Estimates, from a fitted model

compound | ML-estimated mean atomic volume [Å³]
Cs3Pb4C3O9F5, 17.79
RbEuSe9N2, 27.0
WCuGe, 13.97
LaCrO4, 14.23
NaBaSH6, 14.19
BaScC4N7, 14.06
Ba13Si6Fe8As22, 25.8
PrHSeO5, 12.75
Na2LiVCl6, 21.9
Mg2Ag, 19.90
Ba3LaB3O9, 14.78
Ca2CBr2O3, 19.21
BaMg2BO3F3, 12.25
RbCd3.88Ge0.12As3, 26.8
CaHf4Cu3O12, 11.16
YNiTeO, 17.94
Ca2Ge3Au, 22.3
Rb3SmSi3H2S10, 25.0
Sr3Mg0.04Cd0.96PtO6, 14.22
KH2CoC3O7, 12.04
Li2Ga0.2PtPd0.8, 13.47
Sm3Tm4Bi6Br3O18, 16.58
Cu5Ta2S4Br9, 25.3
AlSeF, 18.91
PtF2, 13.64
TbAl2Pt, 18.65
CoMg2F6, 11.23
CsTi2GeH3O8, 12.56
Sr2GaSTa6, 20.7
YbBi, 30.9
SrAl2As1.8P0.2O7, 15.34
Rb0.96Dy0.04, 87.4